Estimates for ideal, clean interfaces

We ran estimated r2SCAN+rVV10 on the PaIr3(100)/LaSF(101) interface (remark: this method failed a lab check: work of separation) and found that its work per unit area to separate the interface into two free surfaces is 2.08 J/m². When the Bi4Se3(0001)/ZnTe(111)B interface is calculated with estimated r2SCAN+rVV10 (remark: this method failed a lab check: work of separation), the work per unit area to separate the interface into two free surfaces is 0.4 J/m². We ran estimated r2SCAN+rVV10 on P-6m2 TaN(10-11) on P-3m1 La2O3(0001) (remark: this method failed a lab check: work of separation) and found that its work per unit area to separate the interface into two free surfaces is 2.21 J/m². When Im-3m Nb(111) on Fd-3m Bi2Ir2O7(111) is calculated with estimated r2SCAN+rVV10, the work per unit area to separate the interface into two free surfaces is 4.02 J/m². When Pnnm FeP2(101) on I-4 Cu2ZnSnS4(100) is calculated with estimated r2SCAN+rVV10, the work per unit area to separate the interface into two free surfaces is 1.32 J/m². When the Rb3AuO(110)/ScAuSn(110) interface is calculated with estimated r2SCAN+rVV10, the work per unit area to separate the interface into two free surfaces is 1.41 J/m². When the hexagonal Co(0001)/Ca3SiO(110) interface is calculated with estimated r2SCAN+rVV10 (remark: this method failed a lab check: work of separation), the work per unit area to separate the interface into two free surfaces is 1.94 J/m². We ran estimated r2SCAN+rVV10 on the TaB(001)/TaBO4(110) interface (remark: this method failed a lab check: work of separation) and found that its work per unit area to separate the interface into two free surfaces is 2.01 J/m². We ran estimated r2SCAN+rVV10 on Fm-3m Co2MnAl(100) on Fd-3m CoCr2O4(100) (remark: this method failed a lab check: work of separation) and found that its work per unit area to separate the interface into two free surfaces is 3.06 J/m². We ran estimated r2SCAN+rVV10 on the Zr3Te(110)/YGe3(010) interface and found that its work per unit area to separate the interface into two free surfaces is 4.21 J/m². We ran estimated r2SCAN+rVV10 on P-3m1 TiSe2(0001) on Pm-3m PrHg(111) and found that its work per unit area to separate the interface into two free surfaces is 1.59 J/m². When the Ti3AlN(110)/Pt(111) interface is calculated with estimated r2SCAN+rVV10, the work per unit area to separate the interface into two free surfaces is 5.94 J/m². We ran estimated r2SCAN+rVV10 on Fm-3m Co2FeSi(111) on R-3m RbTbSe2(10-14) (remark: this method failed a lab check: work of separation) and found that its work per unit area to separate the interface into two free surfaces is 1.44 J/m². When the RbN3(100)/GaSe(0001) (P6_3/mmc) interface is calculated with estimated r2SCAN+rVV10, the work per unit area to separate the interface into two free surfaces is 0.25 J/m². We ran estimated r2SCAN+rVV10 on the Al(100)/AcH2(111) interface and found that its work per unit area to separate the interface into two free surfaces is 1.37 J/m². When the Pd7Se2(001)/K(110) interface is calculated with estimated r2SCAN+rVV10, the work per unit area to separate the interface into two free surfaces is 1.52 J/m².